These calculated values have been blurred a little, so none is exact

compound	symmetry	system	functional	remark	result
wurtzite zinc(II) oxide	-	nitrogen-sulfur pair (NO–SO)	approximate HSE	N_O–S_O can rearrange into a lower defect	E_bind for neutral pair from neutral constituents (> 0 is attractive) 0.15 eV
strontium titanium oxide (SrTiO3)	I4/mcm, No. 140	diffusion of interstitial indium, tetragonal, +3 charge state	approximate r²SCAN	-	three-dimensional migration energy 0.61 eV
germanium oxide (GeO2)	P3121, No. 152	diffusion of interstitial gold, α-quartz, +1 charge state	approximate r²SCAN	-	migration barrier along [0 0 1] 0.15 eV
HZO (HfZrO4)	Pc, No. 7	scandium-strontium pair (ScHf–SrHf), long-range-ordered alloy	approximate HSE	the host may rearrange around Sc_Hf–Sr_Hf(+1)	(+/0) donor level above the valence band 1.03 eV
hafnon (hafnium orthosilicate)	-	boron-boron pair (BSi–BSi)	approximate HSE	the host may rearrange around B_Si–B_Si(+1); a lower state of B_Si–B_Si(+1) may be missing	(+/2-) transition level above the valence band 1.92 eV
3C-silicon carbide	F-43m, No. 216	aluminum-carbon pair (AlSi–CSi)	approximate HSE	-	E_bind for Fermi level at the conduction band minimum (> 0 is attractive) -0.24 eV
hafnium dioxide (HfO2)	Pca21, No. 29	diffusion of interstitial potassium, polar orthorhombic, +1 charge state	approximate HSE	-	migration barrier along [1 0 0] 1.41 eV
wurtzite gallium(III) nitride	-	arsenic-silicon pair (AsN–SiGa)	approximate HSE	-	E_bind for Fermi level at the conduction band minimum (> 0 is attractive) -0.23 eV
boron nitride (BN)	F-43m, No. 216	carbon-hydrogen pair (C_N–H_i)	approximate HSE	-	E_bind for C_N⁻ + H_i⁺ -> (C_N-H_i)⁰ (> 0 is attractive) 2.41 eV
zinc-blende GeSi	F-43m, No. 216	phosphorus-phosphorus pair (PSi–PSi), long-range-ordered alloy	approximate HSE	P_Si–P_Si can rearrange into a lower defect; P_Si(+1) can rearrange into a lower defect	E_bind for Fermi level at the conduction band minimum (> 0 is attractive) -0.22 eV
alpha-aluminium oxide	R-3c, No. 167	carbon-magnesium pair (CAl–MgAl)	approximate HSE	C_Al–Mg_Al(-5) has rearranged away from the named sites; the host may rearrange around C_Al–Mg_Al(-5); some electrons of C_Al–Mg_Al(-5) may be the host's own; C_Al–Mg_Al(-5) may not be converged; the host may rearrange around C_Al(-3)	E_bind for C_Al³⁻ + Mg_Al⁻ + e⁻ -> (C_Al-Mg_Al)⁵⁻ (> 0 is attractive) -0.76 eV
monoclinic zirconium oxide	P21/c, No. 14	magnesium-yttrium pair (MgZr–YZr)	approximate HSE	the host may rearrange around Mg_Zr–Y_Zr(+1); the host may rearrange around Mg_Zr(+1)	E_bind for Mg_Zr⁺ + Y_Zr⁰ -> (Mg_Zr-Y_Zr)⁺ (> 0 is attractive) 1.09 eV
beta-gallia	C2/m, No. 12	beryllium-nitrogen pair (BeGa–NO)	approximate HSE	-	E_bind for neutral pair from neutral constituents (> 0 is attractive) 0.78 eV
lanthanum aluminum oxide (LaAlO3)	R-3c, No. 167	diffusion of interstitial hafnium, rhombohedral, +4 charge state	approximate r²SCAN	In r2SCAN a form with the displaced host atom further from the guest, or the host further rearranged, lies up to 0.5 eV below the lowest compact form	three-dimensional migration energy 3.17 eV
α-quartz silicon dioxide	-	aluminum-nitrogen pair (AlSi–NO)	approximate HSE	-	(-/2-) double acceptor level below the conduction band 2.63 eV
stannic oxide (SnO2)	P42/mnm, No. 136	diffusion of interstitial tungsten, rutile, +3 charge state, unpaired electrons: 1	approximate r²SCAN	r2SCAN's barrier changed by +0.36 eV from the smaller supercell to the larger, so it may not be converged in the cell's size; In r2SCAN, at the lowest form, a mostly filled level lies 0.40 eV above the host's conduction edge, so with that method's gap the defect may not hold this charge there	barrier to migration along the (0 0 1) plane 1.57 eV
bixbyite In2O3	Ia-3	F on O's site next to Zn on In's site	approximate HSE	-	E_bind for Fermi level at the conduction band minimum (> 0 is attractive) 0.93 eV
diamond-cubic germanium	-	vacancy-lithium pair (V_Ge–Li_i)	approximate HSE	the atom fills the vacancy	E_bind for V_Ge⁴⁻ + Li_i⁺ -> (V_Ge-Li_i)³⁻ (> 0 is attractive) 0.97 eV
anatase titania	I41/amd, No. 141	fluorine-vacancy pair (FO–VO)	approximate HSE	-	E_bind for Fermi level at the conduction band minimum (> 0 is attractive) 0.39 eV
beta-silicon nitride	-	silicon-vacancy pair (SiN–VN)	approximate HSE	-	E_bind for neutral pair from neutral constituents (> 0 is attractive) 3.17 eV